Surrogate-model predictions

Compound & Symmetry & System & Method & Result \\
\hline
HfO2 & - & interstitial Mn in charge state +2, polar orthorhombic & surrogate r2SCAN & energy barrier for diffusion (excluding formation) 2.72 eV \\
GaSb & F-43m & Hf_Ga with a neighbouring V_Ga with charge -1, zinc-blende & ML-r2SCAN & energy barrier for diffusion (excluding formation) 1.99 eV \\
zinc-blende GaAs & - & Cu_i [0] & ML-r2SCAN & energy barrier for diffusion (excluding formation) 0.32 eV \\
zircon, ZrSiO4 & - & Sb_i with charge 0 & surrogate r2SCAN & rate-limiting migration barrier 0.42 eV \\
YF3 & - & B interstitial [+1], orthorhombic & estimated r2SCAN & hopping barrier for long-range diffusion 0.89 eV \\
LaAlO3 & R-3c & Sb_i(+3), rhombohedral & surrogate r2SCAN & long-range migration barrier 1.84 eV \\